Estimates, from a fitted model

Columns: ML-estimated static dielectric constant; ML-estimated bulk modulus [GPa]; ML-estimated formation enthalpy [eV/atom]; ML-estimated band gap [eV]
Sr0.3Ba4.7NbTa3O15: 31 120 -3.30 3.98
CuNi₂(AsO₄)₂: 7.7 90 -1.34 2.82
Sn₂PdCl₆: 9 18 -1.02 2.42
Na₀.₀₂K₀.₉₈O₁.₈₇: 6.3 24 -1.00 1.78
Ge₃Mn₂O₈: 10 170 -2.04 3.46
Sr₂Ag₂B₅ClO₁₀ [P1, #1]: 9 74 -2.46 3.60
Sr2ErNbO6: 28 140 -3.42 3.89
CsTaO₃: 130 65 -2.87 3.86
Cs₃Ga₂Br₉: 6.1 10 -1.59 4.00
Zn₁.₉₆Fe₀.₀₄PHO₅: 7.9 79 -2.04 5.06
RbGeHO₃: 6.3 37 -1.82 5.11
Ca₆MgNb₂H₆O₁₅: 14 80 -2.63 4.58
TbIrTaS₆: 19 70 -1.23 0.95
Ba₂Nd₂Cr₄O₁₁: 20 150 -2.97 2.41
Al₂W(BaO₂)₆: 16 90 -3.13 3.81
Be₀.₁₁Mg₀.₈₉O: 10 160 -3.10 7.65